Estimates for ideal, clean interfaces

{"compound": "CoAl(110)/BaO-terminated BaSnO3(001)", "method": "ML-predicted r2SCAN+rVV10", "remark": "this method failed a lab check: a work of adhesion's change between two substrates", "interface separation energy [J/m^2]": 0.8}
{"compound": "P2_1/m Pt6Si5(001) grown on R-3m RbErO2(0001)", "method": "ML-predicted r2SCAN+rVV10", "remark": "this method failed a lab check: work of separation", "work of separation per unit area [J/m^2]": 0.7}
{"compound": "Fm-3m NbN(100) grown on Im-3m Nb(111)", "method": "ML-predicted r2SCAN+rVV10", "work of separation per unit area [J/m^2]": 2.95}
{"compound": "Immm Rb2PtS2(001) grown on Fm-3m ZrO2(111)", "method": "ML-predicted r2SCAN+rVV10", "work of separation per unit area [J/m^2]": 0.45}
{"compound": "Fd-3m ZrW2(110) grown on Fd-3m SrPd2(100)", "method": "ML-predicted r2SCAN+rVV10", "work of separation per unit area [J/m^2]": 3.7}
{"compound": "P6_3/mmc Ru(10-11) grown on R-3m Bi(01-12)", "method": "ML-predicted r2SCAN+rVV10", "work of separation per unit area [J/m^2]": 2.89}
{"compound": "P-6m2 MoP(10-10) grown on Pm-3m HoMg(100)", "method": "ML-predicted r2SCAN+rVV10", "work of separation per unit area [J/m^2]": 3.45}
{"compound": "R-3m Bi2Se3(0001) on P-3m1 MgI2(0001)", "method": "ML-predicted r2SCAN+rVV10", "work of separation per unit area [J/m^2]": 0.23}